crystal & space group & system & method & remark & result \\
\hline
BaPd2In3 & Cmcm & - & ML-r2SCAN & - & estimated VBM–CBM gap 0.0 eV \\
Mg$_{2}$La–aluminum antimonide (110) interface & - & - & ML-r2SCAN & - & interfacial energy -0.7 J/m² \\
interface of Sn$_{0.09375}$Ge$_{0.90625}$ with Ge$_{0.1875}$Si$_{0.8125}$ grown on Si$_{0.25}$Ge$_{0.75}$(110) & - & - & ML-HSE06 + SOC & this method failed a lab check & CBO (second layer − the first layer) -0.1 eV \\
Pt$_{2}$Ga$_{3}$–silicon(001) interface, with As segregation & - & - & ML-r2SCAN & - & interfacial energy 0.6 J/m² \\
amorphous Ta72Ba18Al10 oxide & - & - & ML-r2SCAN with HSE06's shift & a learned potential made the glass; this method failed a lab check & estimated Tauc bandgap E$_{g}$ 4.8 eV \\
AgMg(110) on AlN(11−20) (wurtzite structure) & - & - & ML-r2SCAN+rVV10 with HSE06 band edges & - & n-type Schottky barrier 2.8 eV \\
amorphous Si–Y–O–N (25.8 at.% Si, 10.5 at.% Y, 56 at.% O and 7.6 at.% N) & - & - & an ML model of a learned potential & - & density 3.2 g/cm3 \\
CaB$_{2}$PtO$_{5}$(100) & P4/mbm & from the bulk band edges & ML-HSE06 & - & ionization potential 6.2 eV \\
SrPt$_{4}$B & P4$_{2}$/mmc & - & ML-r2SCAN & - & estimated VBM–CBM gap 0.0 eV \\
Pd$_{14}$GaSi(101) & P4/mmm & - & ML-RPBE & - & adsorption energy of atomic hydrogen at the GGA-RPBE level -0.4 eV \\
orthorhombic distrontium silicide (100)/hexagonal magnesium(0001) & - & - & ML-r2SCAN+rVV10 & this method failed a lab check & separation work 0.9 J/m² \\
(2-11)-oriented triclinic HfMg2NbAuO8 surface & P-1 & - & ML-r2SCAN & - & ionization potential 6.8 eV \\
Sr$_{2}$Mg$_{2}$NpBiO$_{9}$ & P$\bar{3}$1c & - & ML-HSE06 & - & estimated VBM–CBM gap 2.4 eV \\
K$_{4}$BeTeS$_{2}$(001) & P2$_{1}$/c & - & ML-r2SCAN & - & ionization potential 3.2 eV \\
cubic yttrium dihydride (111)/cubic silicon(110) & - & - & ML-r2SCAN+rVV10 & this method failed a lab check & separation work 2.1 J/m² \\
amorphous Sn16Ti3Se81 & - & - & ML-r2SCAN+rVV10 & a learned potential made the glass & density 4.6 g/cm3 \\
Ba$_{2}$Zr$_{5}$N$_{8}$ & Pmn2$_{1}$ & - & ML-r2SCAN & - & estimated VBM–CBM gap 1.3 eV \\
Al0.125Ga0.875As/AlAs0.6875P0.3125 on GaP(110) & - & - & ML-HSE06 + SOC & this method failed a lab check & VBO (first layer − the second layer) 0.7 eV \\
Sr$_{4}$MgTe$_{5}$(100) & I4 & from the bulk band edges & ML-HSE06 & - & ionization potential 4.9 eV \\
Ba$_{18}$Ag$_{2}$GePd$_{6}$ & P2/m & - & ML-r2SCAN+rVV10 & - & formation enthalpy -0.3 eV/atom \\
C2/c CaAl4O7(100) on R-3c Ga2O3(10-11), fit 3 & - & - & ML-r2SCAN+rVV10 with HSE06 band edges & - & VBO (film − the substrate) 0.8 eV \\
SrNi9P5 & P63/mmc & - & ML-r2SCAN+rVV10 & - & formation enthalpy -0.7 eV/atom \\
amorphous Ta78Al22 oxide & - & - & ML-r2SCAN+rVV10 & a learned potential made the glass & modulus of elasticity 94 GPa \\
ScPd–diamond(110) interface & - & - & ML-r2SCAN with HSE06 band edges & this method failed a lab check & n-type Schottky barrier 4.4 eV \\